Estimates, from a fitted model

# ML-estimated bulk modulus [GPa]; ML-estimated room-temperature thermal conductivity [W/(cm K)]; ML-estimated formation enthalpy [eV/atom]; ML-estimated average atomic volume [Å³]
Ba2ZnP3F13 = 33 0.0115 -3.23 14.92
TmBe = 72 0.236 -0.14 18.48
AlO3N = 55 0.0419 -1.58 11.17
Mg(ClO3)2 = 21 0.0250 -0.68 14.12
HC8I3N6 (Pm-3m) = 11 0.0290 0.51 18.56
CdTbVS5 = 60 0.0103 -1.30 21.1
Pd2W3N = 350 0.187 -0.17 13.29
Co2S4O11 = 28 0.0306 -1.36 13.54
K2VSiO5 = 62 0.0221 -2.68 14.40
Sn2Te = 37 0.102 -0.17 30.9
PdAlSe3 = 28 0.0444 -0.68 23.6
Fe4Sb9.3Sn2.7 = 90 0.0165 -0.09 22.3
Na2Sb4SO10 = 32 0.0142 -1.65 15.78
orthorhombic tellurium dichloride (Pnma) = 15 0.0119 -0.51 29.7
LaY0.8Sb1.2Au0.936 = 75 0.0228 -1.09 27.1
K4Be3As3IO12 = 49 0.0227 -2.17 16.13